{"formula": "amorphous Nb48B39W13 oxide", "xc": "ML-r2SCAN+rVV10", "remark": "a learned potential made the glass", "formation energy relative to the pure elements [eV atom⁻¹]": -2.60}
{"formula": "amorphous Zr₀.₆Al₀.₂₅Si₀.₁₅O₁.₁₈N₀.₄₆", "xc": "ML-r2SCAN+rVV10", "remark": "a learned potential made the glass", "formation energy relative to the pure elements [eV atom⁻¹]": -2.86}
{"formula": "amorphous Hf₂₃Mg₂₂Cu₂₀N₃₅ (at.%)", "xc": "ML-r²SCAN", "remark": "a learned potential made the glass", "formation energy relative to the pure elements [eV atom⁻¹]": -0.93}
{"formula": "amorphous Fe₇₉Nb₁₈Ni₃ (at.%)", "xc": "ML-r²SCAN", "remark": "a learned potential made the glass", "formation energy relative to the pure elements [eV atom⁻¹]": 0.14}
{"formula": "amorphous La37Al32Hf31 oxynitride with 16% N", "xc": "ML-r2SCAN+rVV10", "remark": "a learned potential made the glass", "formation energy relative to the pure elements [eV atom⁻¹]": -3.24}
{"formula": "amorphous Sb24As21Te55", "xc": "ML-r2SCAN+rVV10", "remark": "a learned potential made the glass", "formation energy relative to the pure elements [eV atom⁻¹]": 0.06}
{"formula": "amorphous Hf73Zr15Ge7Si5 oxynitride with 50% N", "xc": "ML-r2SCAN+rVV10", "remark": "a learned potential made the glass", "formation energy relative to the pure elements [eV atom⁻¹]": -2.55}
{"formula": "amorphous Al₂O₃–B₂O₃–SiO₂–SrO (64.3 mol% Al₂O₃, 9.6 mol% B₂O₃, 13.9 mol% SiO₂, 12.2 mol% SrO)", "xc": "ML-r2SCAN+rVV10", "remark": "a learned potential made the glass", "formation energy relative to the pure elements [eV atom⁻¹]": -3.14}
{"formula": "amorphous Si4As79Te17", "xc": "ML-r2SCAN+rVV10", "remark": "a learned potential made the glass", "formation energy relative to the pure elements [eV atom⁻¹]": 0.11}
{"formula": "amorphous Co₇₇Mo₅B₁₈ (at.%)", "xc": "ML-r²SCAN", "remark": "a learned potential made the glass", "formation energy relative to the pure elements [eV atom⁻¹]": 0.07}
{"formula": "amorphous Si46H36P18 at 1.903 g/cm³", "xc": "ML-r2SCAN+rVV10", "remark": "a learned potential made the glass", "formation energy relative to the pure elements [eV atom⁻¹]": 0.10}
{"formula": "amorphous Mg39Hf48C13 at 2.738 g/cm³", "xc": "ML-r2SCAN+rVV10", "remark": "a learned potential made the glass", "formation energy relative to the pure elements [eV atom⁻¹]": 0.16}
{"formula": "amorphous Ga58Ti42 oxide", "xc": "ML-r2SCAN+rVV10", "remark": "a learned potential made the glass", "formation energy relative to the pure elements [eV atom⁻¹]": -2.61}
{"formula": "amorphous TeO₂–ZrO₂–ZnO–HfO₂ (57 mol% TeO₂, 21 mol% ZrO₂, 17 mol% ZnO, 5 mol% HfO₂)", "xc": "ML-r2SCAN+rVV10", "remark": "a learned potential made the glass", "formation energy relative to the pure elements [eV atom⁻¹]": -1.87}
{"formula": "amorphous P₂O₅-Ta₂O₅ (molar ratio 81:19)", "xc": "ML-r2SCAN+rVV10", "remark": "a learned potential made the glass", "formation energy relative to the pure elements [eV atom⁻¹]": -2.36}
{"formula": "amorphous SiO₂-HfO₂ (molar ratio 78:22)", "xc": "ML-r2SCAN+rVV10", "remark": "a learned potential made the glass", "formation energy relative to the pure elements [eV atom⁻¹]": -3.10}
{"formula": "amorphous Ga₂O₃–Ta₂O₅–GeO₂ (58.3 mol% Ga₂O₃, 26.9 mol% Ta₂O₅, 14.8 mol% GeO₂)", "xc": "ML-r2SCAN+rVV10", "remark": "a learned potential made the glass", "formation energy relative to the pure elements [eV atom⁻¹]": -2.33}
{"formula": "amorphous Ti₆₆Cu₂₁B₁₃ (at.%)", "xc": "ML-r²SCAN", "remark": "a learned potential made the glass", "formation energy relative to the pure elements [eV atom⁻¹]": -0.08}
{"formula": "amorphous P42Si34B24 oxide", "xc": "ML-r2SCAN+rVV10", "remark": "a learned potential made the glass", "formation energy relative to the pure elements [eV atom⁻¹]": -2.55}
{"formula": "amorphous Hf₀.₈₄Al₀.₁₆O₀.₇₇N₀.₇₇", "xc": "ML-r2SCAN+rVV10", "remark": "a learned potential made the glass", "formation energy relative to the pure elements [eV atom⁻¹]": -2.63}
{"formula": "amorphous Al₂O₃–MgO–Sc₂O₃ (35 mol% Al₂O₃, 57.1 mol% MgO, 7.9 mol% Sc₂O₃)", "xc": "ML-r2SCAN+rVV10", "remark": "a learned potential made the glass", "formation energy relative to the pure elements [eV atom⁻¹]": -3.19}
{"formula": "amorphous Sn44Zn39In9Fe8 oxide", "xc": "ML-r2SCAN+rVV10", "remark": "a learned potential made the glass", "formation energy relative to the pure elements [eV atom⁻¹]": -1.73}
{"formula": "amorphous Si₀.₆₉Al₀.₃₁O₁.₀₂N₀.₅₅", "xc": "ML-r2SCAN+rVV10", "remark": "a learned potential made the glass", "formation energy relative to the pure elements [eV atom⁻¹]": -2.28}
{"formula": "amorphous Si₅₈N₄₂ (ρ = 2.422 g/cm³)", "xc": "ML-r2SCAN+rVV10", "remark": "a learned potential made the glass", "formation energy relative to the pure elements [eV atom⁻¹]": -0.63}
{"formula": "amorphous Ga53Nb25Zr22 oxide", "xc": "ML-r2SCAN+rVV10", "remark": "a learned potential made the glass", "formation energy relative to the pure elements [eV atom⁻¹]": -2.63}
{"formula": "amorphous Ta₆₄Mo₃₁Ni₅ (at.%)", "xc": "ML-r²SCAN", "remark": "a learned potential made the glass", "formation energy relative to the pure elements [eV atom⁻¹]": 0.16}
{"formula": "amorphous ZrO₂-GeO₂ (molar ratio 59:41)", "xc": "ML-r2SCAN+rVV10", "remark": "a learned potential made the glass", "formation energy relative to the pure elements [eV atom⁻¹]": -2.86}
{"formula": "amorphous Bi₂O₃–Ta₂O₅ (55 mol% Bi₂O₃, 45 mol% Ta₂O₅)", "xc": "ML-r2SCAN+rVV10", "remark": "a learned potential made the glass", "formation energy relative to the pure elements [eV atom⁻¹]": -2.26}
{"formula": "amorphous Al₂O₃–BaO (78.6 mol% Al₂O₃, 21.4 mol% BaO)", "xc": "ML-r2SCAN+rVV10", "remark": "a learned potential made the glass", "formation energy relative to the pure elements [eV atom⁻¹]": -3.25}
{"formula": "amorphous Co78Zr7Si15", "xc": "ML-r²SCAN", "remark": "a learned potential made the glass", "formation energy relative to the pure elements [eV atom⁻¹]": -0.09}
{"formula": "amorphous Y81Fe19 oxide", "xc": "ML-r2SCAN+rVV10", "remark": "a learned potential made the glass", "formation energy relative to the pure elements [eV atom⁻¹]": -3.55}
{"formula": "amorphous Si65B21La14 oxide", "xc": "ML-r2SCAN+rVV10", "remark": "a learned potential made the glass", "formation energy relative to the pure elements [eV atom⁻¹]": -3.00}